# ML estimates (not first-principles results)

Calculations on Bi2O2Se(101) on top of SnTe(111) with ML-r²SCAN+rVV10 with HSE06 band edges yield a hole barrier from the film into the substrate of -1.76 eV.